crystal & symmetry & case & method & valence band maximum below the vacuum level [eV] \\
\hline
Sr5CaO6 & C2/m & (10-1) surface, from the bulk band edges & ML-r2SCAN+rVV10 & 4.06 \\
rhombohedral titanium(IV) oxide(0001) & R$\bar{3}$m, no. 166 & from the bulk band edges & ML-r2SCAN+rVV10 & 8.82 \\
K2PbO2 & P-1 & (110) surface, from the bulk band edges & ML-r2SCAN & 3.50 \\
orthorhombic K$_{7}$Si$_{3}$AgS$_{13}$(0 1 0) & Pnnm, no. 58 & from the bulk band edges & ML-HSE06 & 4.37 \\